Machine-learning estimates, not calculations

We ran surrogate HSE06 on a Cl_i interstitial paired with interstitial F in Si-I and found that its fixed-charge binding energy for Cl_i(+1) + F_i(-1) → Cl_i–F_i(0) is 1.34 eV.

When substitutional aluminum on the indium sublattice next to a cobalt atom at an interstitial site in CuAu-type InGaAs2 (an ordered alloy) is calculated with ML-estimated HSE06, the neutral binding energy is 0.05 eV.

When Zr occupying one Ga site and an interstitial Cu atom on neighbouring sites in zinc-blende GaSb is calculated with surrogate HSE06, the binding energy (positive if they attract) (Zr_Ga(+1) + Cu_i(+1) → Zr_Ga–Cu_i(+2)) is -0.12 eV.

When the Sn_Si substitutional defect directly beside one W atom in place of a host Si atom in sinoite (Si2N2O) is calculated with estimated HSE06 (remark: shallow levels aren't counted), the ε(+2/+1) above the valence band maximum is 2.17 eV.

When the first-neighbour pair formed by interstitial Cr and substitutional Hf on the Al site in corundum (Al2O3) is calculated with ML-estimated HSE06 (remark: shallow levels aren't counted), the thermodynamic +1/0 level above the valence band is 6.31 eV.

When chlorine in place of one carbon atom paired with nitrogen replacing a carbon atom in C (Fd-3m) is calculated with surrogate HSE06, the stabilization energy of the pair in Cl_C(0) + N_C(-1) → Cl_C–N_C(-1) is 4.03 eV.

We ran estimated HSE06 on Y on Ga's site next to Y on Ga's site in zinc-blende GaP (F-43m) and found that its binding energy (positive if they attract) (Y_Ga(0) + Y_Ga(0) → Y_Ga–Y_Ga(0)) is -0.11 eV.

When diffusing Mo interstitials in charge state +6 in HfSiO4 (I41/amd) (zircon-type) is calculated with ML-estimated HSE06, the migration energy is 1.46 eV.